Estimates for ideal, clean interfaces

Within surrogate r²SCAN+rVV10, a film of P6/mmm YB2(10-11) on P-3m1 NiTe2(0001) is found to have a work of separation W_sep of 1.5 J m⁻².